Learned estimates of DFT results for possibly hypothetical materials (not calculations)

With ML-DFT-r2SCAN, we obtain for Ba3 Ge4 Nb6 O26 [P6̄2m, #189] an electron effective mass of 1.1 electron masses.
Calculations on BiOI monolayer/Pt₃Sn(111) with ML-r²SCAN+rVV10 with HSE06 band edges (remark: this method failed a lab check) yield an electron barrier of 0.0 eV.
With ML-r²SCAN+rVV10, we obtain for Te₄O₉(0001) [R3̄] grown on Th(110) [Fm3̄m] (remark: this method failed a lab check) a work of separation of 4.5 J/m².
Calculations on Cu8 In1 [Immm, #71] with ML-DFT-r2SCAN yield a bulk modulus of 145 GPa.
With ML-DFT-r2SCAN, we obtain for β-Ga₂O₃(001) with a NbB₂ overlayer an interface energy of 1.6 J/m².
With ML-r²SCAN+rVV10, we obtain for ordered InSb₀.₂₅P₀.₇₅(0 1 0) surface [Cmcm, #63] an ionization energy of 5.1 eV.
With ML-DFT-HSE06, we obtain for Br2 Co1 I1 Li1 [Imm2, #44] a predicted band gap of 3.3 eV.
Calculations on amorphous As36Se64 with ML-r²SCAN+D3 (remark: a learned potential made the glass) yield a predicted gap without tail states of 1.7 eV.
Calculations on the (100) surface of Ni4Mg(CN2)4F2 [P21/c] (from the bulk band edges) with ML-DFT-HSE06 yield an ionization energy of 7.0 eV.
Calculations on iodine at the selenium position in In6 Se7 [P2₁/m, #11] (growth conditions most conducive to defect formation) with ML-r²SCAN+rVV10 with HSE06 band edges (remark: further charges may be stable) yield a formation energy with Fermi level in mid gap of 0.8 eV.
With ML-DFT-HSE06, we obtain for Cs2 O21 V8 [C2/m, #12] a predicted band gap of 2.6 eV.
With an ML model of a learned potential, we obtain for glassy AsSeS (atomic ratio As:Se:S = 25:41:34) a density of 3.5 g/cm³.
Calculations on InAs(100) with a TiPdGe overlayer with ML-r²SCAN with HSE06 band edges (remark: this method failed a lab check) yield an electron barrier of -0.4 eV.
With ML-r²SCAN+rVV10 with HSE06 band edges, we obtain for monolayer BiOCl on AuAl2(111) (remark: this method failed a lab check) an electron barrier of -0.4 eV.
With ML-r²SCAN+rVV10 with HSE06 band edges, we obtain for ScSb(100) [Fm3̄m] on NaMgAs(001) [P4/nmm] (remark: this method failed a lab check) an electron barrier of 1.2 eV.
Calculations on nitrogen at the oxygen position in tantala [Cm, #8] (growth conditions most conducive to defect formation) with ML-r²SCAN with HSE06 band edges (remark: further charges may be stable) yield a formation energy with Fermi level in mid gap of 2.2 eV.
Calculations on Ca3 O6 Se1(213̄4) surface [R3̄, #148] with ML-DFT-r2SCAN yield a surface energy of 1.1 J/m².
With ML-DFT-r2SCAN, we obtain for Ag1 As1 Ga2 S2(0 0 1) surface [I4̄m2, #119] an ionization energy of 5.1 eV.
Calculations on Pt3 Se8 Ta2 [Pbam, #55] with ML-DFT-r2SCAN yield a static dielectric constant of 14.
Calculations on Ba1 Be1 In1 [P6̄m2, #187] with ML-DFT-PBEsol yield a phonon-limited resistivity at 300 K of 67 μΩ cm.
With ML-DFT-r2SCAN, we obtain for an amorphous SiO₂/HfO₂ stack with an oxide layer whose cations are 50% aluminum and 50% vanadium at a combined areal density of 3.6×10¹⁴ cm⁻² (remark: a learned potential made the glass; this method failed a lab check; the HfO2 is largely crystalline) a threshold shift of 0.03 V.
Calculations on C3 Hf2 Nb1(1 0 3) surface [Immm, #71] with ML-DFT-r2SCAN yield a work function of 3.5 eV.
Calculations on Cd3 Cs2 Ge2 S8 [P1̄, #2] with ML-r²SCAN+rVV10 yield a formation energy of -0.9 eV per atom.
Calculations on C₁₆H₁₃IN₂S [P1̄, #2] with ML-r²SCAN+rVV10 yield a hole mass of 8 m_e.
Calculations on 3C-SiC(100) with a Ti₃SiC₂ overlayer with ML-r²SCAN with HSE06 band edges (remark: this method failed a lab check) yield an electron barrier of 0.2 eV.
With ML-DFT-r2SCAN, we obtain for Au3 Cu1 In4 Pd7 Si3 [C2/m, #12] a plasma frequency of 4.8 eV.
Calculations on glassy Si–La–Ca–O–N (26.3 at.% Si, 9.3 at.% La, 6.8 at.% Ca, 25.9 at.% O and 31.7 at.% N) with ML-r²SCAN with HSE06's shift (remark: a learned potential made the glass; this method failed a lab check) yield a predicted Tauc gap of 4.3 eV.
With ML-r²SCAN with HSE06's shift, we obtain for glassy GaGeTe (atomic ratio Ga:Ge:Te = 4:30:66) (remark: a learned potential made the glass; this method failed a lab check) a predicted Tauc gap of 0.5 eV.
Calculations on the In₀.₁₂₅Al₀.₅₆₂₅Ga₀.₃₁₂₅As₀.₉₃₇₅P₀.₀₆₂₅/Zn₀.₇₅Mg₀.₂₅S₀.₃₇₅Se₀.₆₂₅ heterojunction, pseudomorphic on GaAs(001) with ML-HSE06+SOC (remark: this method failed a lab check) yield an electron barrier from the first layer into the second of -0.2 eV.
Calculations on Cu2 Na4 O1(1 1 2) surface [I4/mmm, #139] with ML-DFT-r2SCAN yield a surface energy of 0.3 J/m².
With ML-r²SCAN+rVV10, we obtain for a neutral gold-site vacancy in Au3 Bi4 Ni1 Ta2 Y3 [P3m1, #156] (at the Au-rich extreme) a formation energy of 1.4 eV.
With ML-r²SCAN+U, we obtain for Ni3Mn2Sb(PO4)6 [P1] a formation energy of -2.1 eV per atom.